{"formula": "InGe2PbS5", "sg": "P6_3/m", "xc": "ML-DFT (r2SCAN)", "bulk modulus K [GPa]": 27.5}
{"formula": "monolayer MoSi2N4 on TiC(100)", "xc": "ML-r2SCAN+rVV10 with HSE06 band edges", "remark": "this method failed a lab check", "ΦBn [eV]": 0.77}
{"formula": "SbNb3O8", "sg": "R-3m", "xc": "ML-r2SCAN+rVV10", "shear modulus G [GPa]": 41.6}
{"formula": "a-Y2O3-SrO (molar ratio 53.8:46.2)", "xc": "ML-DFT (r2SCAN)", "remark": "a learned potential made the glass", "total dielectric constant (electronic + ionic)": 16.3}
{"formula": "SiPt3", "sg": "Pm-3n", "xc": "ML-DFT (r2SCAN)", "formation energy [eV/atom]": -0.36}
{"formula": "GaSb0.875As0.125/InSb heterostructure, (110) orientation, at the in-plane lattice constant of InSb", "xc": "ML-HSE06 with spin–orbit coupling", "remark": "this method failed a lab check", "valence band offset Ev(GaAs0.125Sb0.875) − Ev(InSb) [eV]": 0.20}
{"formula": "Ba2Sr4Be2ZnS9", "sg": "P-1", "xc": "ML-r2SCAN+rVV10", "formation energy [eV/atom]": -2.01}
{"formula": "ordered BeTe0.5S0.5", "sg": "P-4m2", "case": "temperature: 300", "xc": "ML-r2SCAN+rVV10", "isotopically pure average lattice thermal conductivity at 300 K (r2SCAN, BTE) [W/m-K]": 61}
{"formula": "V(110) [Im-3m]/Ga7Te10(01-12) [R32]", "xc": "ML-r2SCAN+rVV10 with HSE06 band edges", "remark": "this method failed a lab check", "ΦBn [eV]": 0.78}
{"formula": "HfCe3O8", "sg": "P-1", "case": "O migration by the vacancy mechanism, charge: -2, path: the easiest", "xc": "ML-HSE06 on a learned potential's paths", "migration energy barrier [eV]": 0.57}
{"formula": "ordered Y2Te0.5S2.5", "sg": "C2/m", "case": "temperature: 300", "xc": "ML-DFT (r2SCAN)", "isotopically pure average lattice thermal conductivity at 300 K (r2SCAN, BTE) [W/m-K]": 3.6}
{"formula": "Li16In15AlTe16S16", "sg": "C2", "xc": "ML-HSEsol", "predicted electronic band gap [eV]": 2.47}
{"formula": "SnV2O7", "sg": "P21", "case": "at 300 K", "xc": "ML-DFT (r2SCAN)", "κ_lat without phonon-isotope scattering [W/m-K]": 1.64}
{"formula": "ZnO(11-20) [P6_3mc] covered by Nd2S3(101) [Pnma]", "xc": "ML-r2SCAN+rVV10", "remark": "this method failed a lab check", "ideal work of separation [J/m²]": 1.02}
{"formula": "CuZn(110)/Hf-terminated SrHfO3(101)", "xc": "ML-r2SCAN+rVV10 with HSE06 band edges", "ΦBn [eV]": 2.70}
{"formula": "liberite (Li2BeSiO4)", "xc": "ML-DFT (r2SCAN)", "electronic dielectric constant": 2.66}